Estimates, from a fitted model

compound | ML-estimated enthalpy of formation [eV/at.]
MgAs$_{2}$ is -0.41
Sr$_{3}$Ga$_{2}$N$_{4}$ is -0.83
Tm$_{0.9}$La$_{0.1}$Al$_{2}$ is -0.51
YbFe$_{2}$ is -0.09
Ta2H0.3008F0.6392 is -0.85
Nb$_{0.8726}$Co$_{0.0364}$B$_{2}$ is -0.72
Tl$_{2}$Se$_{3}$ is -0.23
Ni$_{3}$B$_{2}$ is -0.29